| crystal | symmetry | case | theory | remark | result |
|---|---|---|---|---|---|
| Cr1 Ge4 | #141 | - | ML-r²SCAN | - | αV/3 at room temperature 15.6 ×10⁻⁶ K⁻¹ |
| Tc3H2 | R-3m | (01-15) surface | ML-r²SCAN | - | E_vac − EF 4.64 eV |
| hexagonal C(0001)/ZnTe(110) | - | - | ML-r2SCAN+rVV10 | this method failed a lab check | separation work 0.21 J/m2 |
| Ge2 La1 Zn1(131) slab | #63 | - | ML-r²SCAN | - | surface formation energy 0.74 J/m2 |
| ZrPtGe(001) on a KNdTe2(10-14) substrate | - | - | ML-r2SCAN+rVV10 with HSE06 band edges | this method failed a lab check; 4f levels left out | n-type Schottky barrier 0.50 eV |
| H3 Mo1 Na1 O4 | #148 | - | ML-r²SCAN | - | high-frequency relative permittivity 2.99 |
| Mg11Ga2Te3Se11 | P-1 | (1-11) surface, from the bulk band edges | ML-HSE06 | - | VBM depth below vacuum 5.88 eV |
| a-SbTeSe (atomic ratio Sb:Te:Se = 16:49:35) | - | - | ML-r2SCAN+rVV10 | a learned potential made the glass | elastic modulus (E) 18.9 GPa |